ML estimates for materials that may not exist (not first-principles results):

crystal & space group & method & result \\
\hline
Mg$_2$Se$_4$Sn & No. 91 & ML-r²SCAN+rVV10 & hole effective mass m$_h$* 1.17 m₀ \\
BiO$_6$TaTi & No. 163 & ML-r2SCAN & hole effective mass m$_h$* 0.52 m₀ \\
Li$_2$O$_4$Te & No. 46 & ML-r2SCAN & hole effective mass m$_h$* 3.4 m₀ \\
O$_6$RuScSr$_2$ & No. 14 & ML-r²SCAN+U & hole effective mass m$_h$* 3.01 m₀ \\
NiO$_6$Sr$_2$Te & No. 225 & ML-r²SCAN+U & hole effective mass m$_h$* 1.65 m₀ \\
Li$_3$S$_8$SbZn$_4$ & No. 9 & ML-r2SCAN & hole effective mass m$_h$* 1.26 m₀ \\
FeO$_6$RhSr$_3$ & No. 167 & ML-r2SCAN & hole effective mass m$_h$* 5.0 m₀ \\
Bi$_2$Ge$_3$HfO$_{13}$Zn$_2$ & No. 15 & ML-r2SCAN & hole effective mass m$_h$* 2.92 m₀ \\
Bi$_2$InIr$_2$Nb & No. 31 & ML-r2SCAN & hole effective mass m$_h$* 0.62 m₀ \\
CuInS$_3$Zr & No. 63 & ML-r2SCAN & hole effective mass m$_h$* 0.65 m₀ \\
CrGaO$_3$ & No. 15 & ML-r²SCAN+rVV10, averaged at 300 K & ⟨m$_h$*⟩ 6.3 m₀ \\
FNbO$_4$Sr & No. 2 & ML-r2SCAN & hole effective mass m$_h$* 7.4 m₀ \\
Lu4TiRuO10 & Cmc21 & ML-r2SCAN & hole effective mass m$_h$* 10.1 m₀ \\
CoGeNa$_2$O$_4$ & No. 31 & ML-r²SCAN+U & hole effective mass m$_h$* 15.1 m₀ \\
Ge$_{13}$H$_{14}$O$_7$ & No. 15 & ML-r²SCAN+rVV10 & hole effective mass m$_h$* 2.41 m₀ \\
Al$_2$O$_5$Si & No. 6 & ML-r2SCAN & hole effective mass m$_h$* 4.4 m₀ \\
S10H12I2O4 & P21/c & ML-r²SCAN+rVV10 & hole effective mass m$_h$* 4.0 m₀ \\
CsKTlCl3 & P21/m & ML-r²SCAN+rVV10 & hole effective mass m$_h$* 5.8 m₀ \\
O$_{15}$P$_5$W & No. 11 & ML-r²SCAN+U & hole effective mass m$_h$* 15.1 m₀ \\
Rb$_8$Tl$_2$H$_5$C$_7$N$_4$Cl$_{11}$ & No. 2 & ML-r²SCAN+rVV10 & hole effective mass m$_h$* 5.9 m₀ \\
Mg3W2H18 & P-3 & ML-r2SCAN & hole effective mass m$_h$* 3.4 m₀ \\
CuO$_6$Ta$_2$ & No. 82 & ML-r²SCAN+U & hole effective mass m$_h$* 5.2 m₀ \\
Al$_4$Ca$_2$Cu$_2$F$_{12}$S$_{16}$Sr$_{11}$ & No. 40 & ML-r2SCAN & hole effective mass m$_h$* 3.3 m₀ \\
Sr2ZnF6 & P21/c & ML-r2SCAN & hole effective mass m$_h$* 18.8 m₀ \\
I9H14Bi2O2S & P-1 & ML-r²SCAN+rVV10 & hole effective mass m$_h$* 1.98 m₀ \\
Ba$_2$CaCoFe$_2$O$_9$W & No. 4 & ML-r²SCAN+U & hole effective mass m$_h$* 6.1 m₀ \\
H$_{16}$Li$_{26}$N$_2$S$_2$ & No. 2 & ML-r²SCAN+rVV10 & hole effective mass m$_h$* 3.07 m₀ \\
CaZn6TcF14 & I-4m2 & ML-r2SCAN & hole effective mass m$_h$* 16.5 m₀ \\
Hg$_2$La$_{10}$O$_{19}$Sr$_2$ & No. 150 & ML-r²SCAN+rVV10 & hole effective mass m$_h$* 4.7 m₀ \\
O$_4$PtZr & No. 109 & ML-r2SCAN & hole effective mass m$_h$* 2.23 m₀ \\
Dy2Be2WCO10 & #5 & ML-r2SCAN & hole effective mass m$_h$* 4.6 m₀ \\
Bi$_2$SSr$_4$ & No. 64 & ML-r2SCAN & hole effective mass m$_h$* 0.71 m₀ \\